Surrogate-model predictions for real and hypothetical materials (not first-principles results):

We ran ML-r²SCAN on monoclinic YSc7Ga35Ag5Pt7 [C2/m, #12] and found that its T_lum (film thickness 10 nm) is 15.8 %.
We ran ML-r²SCAN on orthorhombic Ba4Hf3ScSn2 [Pbam, #55] and found that its T_lum (film thickness 10 nm) is 31.7 %.
We ran ML-r²SCAN on tetragonal ordered AgCd0.5Zn0.5 [P4/mmm, #123] and found that its T_lum (film thickness 10 nm) is 26.0 %.
When SrHf3Al4Co3Si6Ni4 [I-4m2] is calculated with ML-r²SCAN, the T_lum (film thickness 10 nm) is 24.5 %.
When tetragonal Hf2AgIr [P4/mmm, #123] is calculated with ML-r²SCAN, the T_lum (film thickness 10 nm) is 37.8 %.
We ran ML-r²SCAN on SnIr3O6 [P63/mcm] and found that its T_lum (film thickness 10 nm) is 69.8 %.
When rhombohedral Ta6Ge3As2P [R3m, #160] is calculated with ML-r²SCAN, the T_lum (film thickness 10 nm) is 22.0 %.
We ran ML-r2SCAN+rVV10 on monoclinic Sc6As2Te3Se [C2/m, #12] and found that its T_lum (film thickness 10 nm) is 51.1 %.
When monoclinic Eu2Be2Zn4Hg4P9 [C2/m, #12] is calculated with ML-r²SCAN, the T_lum (film thickness 10 nm) is 42.0 %.
We ran ML-r²SCAN on CaRu2RhC [P4/mmm] and found that its T_lum (film thickness 10 nm) is 26.3 %.
When monoclinic Sr3PdSn12 [C2, #5] is calculated with ML-r²SCAN, the T_lum (film thickness 10 nm) is 17.3 %.
We ran ML-r²SCAN on tetragonal Y2Pt3AgGe4 [P-4m2, #115] and found that its T_lum (film thickness 10 nm) is 37.8 %.
When orthorhombic Ag2Pd5Te [Pbam, #55] is calculated with ML-r²SCAN, the T_lum (film thickness 10 nm) is 25.6 %.
When orthorhombic HfZrCa2P2 [Amm2, #38] is calculated with ML-r²SCAN, the T_lum (film thickness 10 nm) is 37.9 %.
When CoOsP [R-3] is calculated with ML-r²SCAN, the T_lum (film thickness 10 nm) is 19.3 %.
When Y8OsGe2 [C2/m] is calculated with ML-r²SCAN, the T_lum (film thickness 10 nm) is 29.1 %.